| compound | space group | functional | result |
|---|---|---|---|
| tetragonal PaFeC2 | P4/nmm, tetragonal | ML-r²SCAN, quasi-harmonic to first order | mean linear thermal expansion at 300 K by r2SCAN 7.5 10⁻⁶/K |
| triclinic Fr4HfZr3RhO12 | P1, triclinic | ML-DFT-r2SCAN | mean linear thermal expansion at 300 K 8.9 ppm/K |
| Al16Zn4Co7Au2 | Pma2 | ML-DFT-r2SCAN | mean linear thermal expansion at 300 K 11.4 ppm/K |
| tetragonal Ta4C5 | I4/m, tetragonal | ML-DFT-r2SCAN | mean linear thermal expansion at 300 K 5.1 ppm/K |
| Ga2Mg2Pb3 | C2/m | ML-r²SCAN, quasi-harmonic to first order | mean linear thermal expansion at 300 K by r2SCAN 21.9 10⁻⁶/K |
| cubic Pa3Si | Pm-3m, cubic | ML-r²SCAN, quasi-harmonic to first order | mean linear thermal expansion at 300 K by r2SCAN 8.5 10⁻⁶/K |
| MnCuGe2 | P4/nmm | ML-DFT-r2SCAN | mean linear thermal expansion at 300 K 20.7 ppm/K |
| Li2HfGeO5 | P4/nmm | ML-r²SCAN, quasi-harmonic to first order | mean linear thermal expansion at 300 K by r2SCAN 12.9 10⁻⁶/K |